Surrogate-model predictions

## monoclinic ZrO2 [P21/c], Ge on Zr's site next to interstitial Fe
surrogate HSE06 results
remark: shallow levels aren't counted
transition level for +3/+2 relative to the VBM: 1.63 eV

## NiSi [Pnma], substitutional Ag on the Si sublattice diffusing with a Si vacancy, orthorhombic
ML-predicted r2SCAN results
energy barrier for diffusion (excluding formation): 1.79 eV

## wurtzite AlN, Si_N-Zr_Al complex
estimated HSE06 results
remark: shallow levels aren't counted
position of the +2/+1 level above the VBM: 1.55 eV

## theta-Al2O3 [C2/m], Zr on Al's site next to interstitial N
ML-HSE06 results
pair binding energy for a Fermi level at mid-gap: 1.46 eV

## GaP, Si(P) diffusing via V(P) carrying total charge 0, zinc-blende
ML-r2SCAN results
activation energy for migration: 2.74 eV

## wurtzite GaN, Ga-site W with an adjacent Ga vacancy, q = -3
ML-estimated r2SCAN results
migration barrier: 2.56 eV

## rutile TiO2 [P42/mnm], Sc atom occupying a Ti site paired with a Sr atom occupying a Ti site
surrogate HSE06 results
remark: shallow levels aren't counted
0/-1 charge-state transition energy above the VBM: 0.46 eV

## SiC, Mn_Si–V_Si complex, q = -2, 4H
ML-estimated r2SCAN results
diffusion barrier: 3.41 eV